Estimates, from a fitted model

For each compound: ML-estimated band gap [eV]; ML-estimated shear modulus G [gigapascals]; ML-estimated Debye temperature [K]; ML-estimated static dielectric constant; ML-estimated Young's modulus [GPa]
O1.5P2PtS4.5, 2.02 11.9 209 6.9 29.8
Ba4GeP4, 1.15 22.0 237 16.8 56
Al0.84Ga0.16N, 5.43 124 859 9.3 304
LaAlSeO6, 5.16 63 496 12.1 168
CaZn4Ge2B2O12, 4.37 48.8 475 9.8 128
BaCs2GeS4, 3.68 9.8 164 9.3 25.0
Zn4PbS5 (Cm), 2.48 25.3 263 14.5 68
BaTa2O6, 3.65 77 394 51 190
Mg2Zn8SiAg2Te13, 1.81 18.8 201 10.1 50.1
DyZn3P3, 0.78 48.4 357 19.2 119
Rb6Nb0.25Ta3.75Se25, 1.50 9.6 149 11.1 24.2
EuCd1.9Sr0.1P2, 1.20 34.4 260 19.4 85
Eu2B5IO9, 3.11 38.5 390 7.1 96
Li2SnBi3P3S15, 1.79 15.5 226 24.3 38.3
Ba4TeWS6, 1.69 17.3 190 12.8 44.4
Mn(BiO3)2, 1.26 53 321 29.3 132